Machine-learning estimates, not calculations

ML-HSE06 gives Nb on Al's site next to interstitial O in alpha-Al2O3 in R-3c an association energy (Nb_{Al}⁺² + O_{i}⁺¹ -> (Nb_{Al}-O_{i})⁺³, energy cost of separating the pair) of -0.69 eV.

estimated HSE06 gives a Ga-on-Si substitution adjacent to a Sn-on-Si substitution in 4H-SiC in P63mc, no. 186 an association energy (E_F at the VBM, energy cost of separating the pair) of 0 eV.

ML-predicted HSE06 predicts that a F-on-Se substitution adjacent to an In-on-Zn substitution in zinc-blende ZnSe in F-43m, no. 216 has an association energy (neutral pair from neutral constituents, energy cost of separating the pair) of 1.43 eV.

ML-HSE06 predicts that a B-on-Hf substitution adjacent to H in an interstitial position in monoclinic HfO2 has an association energy (B_{Hf}⁻¹ + H_{i}⁺¹ -> (B_{Hf}-H_{i})⁰, energy cost of separating the pair) of 1.39 eV.

ML-HSE06 gives a Hf-on-Y substitution adjacent to a W-on-Y substitution in C-type Y2O3 an association energy (Hf_{Y}⁺¹ + W_{Y}⁻¹ -> (Hf_{Y}-W_{Y})⁰, energy cost of separating the pair) of 0.54 eV.

estimated HSE06 predicts that Al on Zr's site next to a vacancy of Zr in monoclinic ZrO2 in P21/c has an association energy (Fermi level at the host's own trapped hole's level, energy cost of separating the pair) of 0.73 eV.

ML-estimated HSE06 gives a Si-on-Ca substitution adjacent to H in an interstitial position in cubic CaF2 an association energy (Si_{Ca}⁺² + H_{i}⁺¹ -> (Si_{Ca}-H_{i})⁺³, energy cost of separating the pair) of 0.11 eV.

ML-predicted HSE06 predicts that a Li-on-B substitution adjacent to an Y-on-B substitution in h-BN has an association energy (Li_{B}⁰ + Y_{B}⁺¹ -> (Li_{B}-Y_{B})⁺¹, energy cost of separating the pair) of 2.66 eV.

ML-predicted HSE06 predicts that a B-on-Ga substitution adjacent to a Ta-on-Ga substitution in wurtzite GaN has an association energy (B_{Ga}⁰ + Ta_{Ga}⁺² -> (B_{Ga}-Ta_{Ga})⁺², energy cost of separating the pair) of 0.24 eV.

ML-estimated HSE06 predicts that S on N's site next to interstitial O in beta-Si3N4 in P63/m has an association energy (E_F at the CBM, energy cost of separating the pair) of -0.31 eV.

ML-predicted HSE06 predicts that a Ca-on-La substitution adjacent to Fe in an interstitial position in A-La2O3 has an association energy (Ca_{La}⁻¹ + Fe_{i}⁺² -> (Ca_{La}-Fe_{i})⁺¹, energy cost of separating the pair) of 0.69 eV.

ML-predicted HSE06 predicts that a Sb-on-Al substitution adjacent to a Ti-on-Al substitution in wurtzite AlN in P63mc, no. 186 has an association energy (Sb_{Al}⁰ + Ti_{Al}⁰ -> (Sb_{Al}-Ti_{Al})⁰, energy cost of separating the pair) of 0.6 eV.